According to ML-r2SCAN with HSE06 band edges, a cesium vacancy in CsO2Tl (space group Fdd2) (defect formation energy minimized over growth conditions) (remark: further charges may be stable) has a midgap formation energy of 1.67 eV. According to ML-r2SCAN with HSE06 band edges, phosphorus on the sulfur site in B3 MgS (defect formation energy minimized over growth conditions) (remark: further charges may be stable) has a midgap formation energy of 1.57 eV. According to an ML model of the study of a defect (r2SCAN, against HSE06's band edges), interstitial Zn in SiO2 (space group C2/c) (remark: further charges may be stable) has a ΔHf of the defect at EF = E_VBM + Eg/2 in its most favorable growth limit of 2.75 eV. According to an ML model of the study of a defect (r2SCAN+rVV10, against HSE06's band edges), the magnesium interstitial in Sn2Te5 (space group C2/m) (remark: further charges may be stable) has a ΔHf of the defect at EF = E_VBM + Eg/2 in its most favorable growth limit of 1.32 eV. At the ML model of the study of a defect (r2SCAN, against HSE06's band edges, with one trapped carrier's self-interaction removed) level, Cr on Li's site in SrLi3Ca2As2PO12 (space group P1) (remark: further charges may be stable) shows a ΔHf of the defect at EF = E_VBM + Eg/2 in its most favorable growth limit of 2.09 eV. At the ML-r2SCAN with HSE06 band edges level, N on O's site in ZnV2O6 (space group C2/m) (in the growth that favours it most) (remark: further charges may be stable) shows a midgap formation energy of 3.69 eV. According to ML-r2SCAN+rVV10 with HSE06 band edges, an arsenic antisite on the aluminum site in Al2As3K3 (space group P21/m) (defect formation energy minimized over growth conditions) (remark: further charges may be stable) has a midgap formation energy of 1.23 eV. At the ML-r2SCAN+rVV10 with HSE06 band edges level, a selenium self-interstitial in AuCrGeSe3 (space group Cmcm) (defect formation energy minimized over growth conditions) (remark: further charges may be stable) shows a midgap formation energy of 2.03 eV. At the ML-r2SCAN with HSE06 band edges level, Mg on Cu's site in Cu2ZnGeS4 (space group I-42m) (in the growth that favours it most) (remark: further charges may be stable) shows a midgap formation energy of 0.80 eV. According to ML-r2SCAN+rVV10 with HSE06 band edges, an indium vacancy in BiIn3Te6 (space group P21/c) (defect formation energy minimized over growth conditions) (remark: further charges may be stable) has a midgap formation energy of 0.69 eV. According to ML-r2SCAN with HSE06 band edges, nitrogen on the arsenic site in Al2As2Sr (space group P2/m) (defect formation energy minimized over growth conditions) (remark: further charges may be stable) has a midgap formation energy of 1.87 eV. According to ML-r2SCAN with HSE06 band edges, a gold self-interstitial in AuBiO2 (space group P-1) (defect formation energy minimized over growth conditions) (remark: further charges may be stable) has a midgap formation energy of 1.50 eV.